Surrogate-model predictions

compound & theory & work of separation [J/m²] \\
\hline
rhombohedral NaInSe$_2$(01$\bar{1}$2)/delafossite CuCrO$_2$(1$\bar{1}$02) junction & ML-estimated r2SCAN+rVV10 & 0.6 \\
PbFCl-type LaSF(001)/hexagonal PbI$_2$(0001) junction & ML-estimated r2SCAN+rVV10 & 0.2 \\